Learned estimates of DFT results for real and hypothetical materials (not simulated directly)

compound, symmetry, theory, result
Co(10-10)/ML α-In2Se3 (octahedral In down) contact, -, ML-r2SCAN+rVV10, unrelaxed W_sep 3.11 J/m^2
tetragonal SrCu4Zn8 (213) surface, "I4/mmm, tetragonal", ML-r²SCAN, electron work function 3.65 eV